Neither calculated nor measured, every value below is a machine-learned model's estimate of what the named method would find. Some random noise has been added.

According to surrogate HSE06, the trapping energy (energy released when the neutral cluster binds one more neutral interstitial) for the H_i defect attached to a complex of one vacancy and two Mg on adjoining lattice sites in diamond-cubic Ge (Fd-3m) equals 1.7 eV.
For the Ru(0001)/rutile-structured TiO$_2$(110) junction incorporating an amount of S equivalent to 0.17 ML (remark: this method failed a lab check: a work of adhesion's change between two substrates), the impurity-modified work of separation expected from surrogate r²SCAN+rVV10 is about 0.6 J/m².
For reference, the surrogate r2SCAN solute segregation energy (energy with the dopant at its preferred interface site less that with it in the semiconductor) for the Au interstitial at the boundary between Si(110) and a film of PdGa$_5$ (remark: an idealized interface) is -3.10 eV.
Next is the Sb_Se substitutional defect with the Br-on-Se substitution as its nearest neighbour in monolayer WSe$_2$ (remark: all defects neutral), where surrogate HSE06 puts the defect-defect binding energy at 1.3 eV.
For the binding energy (positive if they attract) (between neutral defects) for the N–Ru complex (N_{O}–Ru_{Cu}) in cuprite (Cu2O), the surrogate HSE06 value is 1.7 eV.
In surrogate r2SCAN, the dopant segregation energy (best interface site relative to the semiconductor interior, negative if the interface is preferred) associated with vanadium at an interstitial site where Sc (hcp) meets Ge(001) (remark: an idealized interface) is -1.8 eV.
